These calculated values have been blurred a little, so none is exact

approximate HSE06 run on monoclinic HfO2, substitutional Sc on the Hf sublattice next to Ta replacing a Hf atom finished: CBM-referenced depth of ε(+1/0) = 4.63 eV
approximate HSE06 run on β-Ga2O3 in C2/m, In at a site normally held by Ga immediately neighbouring a single N atom replacing O finished: transition level below conduction band (+1/0) = 2.29 eV